- CuIrSr (No. 62), neutral Ir vacancy defect (Vac_Ir), Ir-rich chemical potentials: ML-r2SCAN formation energy 1.0 eV
- Rh2Th2MgSi4 (No. 12), neutral Th vacancy defect (Vac_Th), Th-rich chemical potentials: ML-r2SCAN formation energy 4.2 eV
- VSbO5 (P21/m), neutral V vacancy, V-rich: ML-r2SCAN formation energy 12.9 eV
- AgTmKO2 (No. 166), neutral O vacancy defect (Vac_O), O-rich chemical potentials: ML-r2SCAN formation energy 5.9 eV